Q: What does ML-HSE06 hybrid DFT give for monoclinic C₁₆H₁₂N₂O₅Pb(010) [C2/c] (from the bulk band edges)?
A: The ionization potential is 6.1 eV.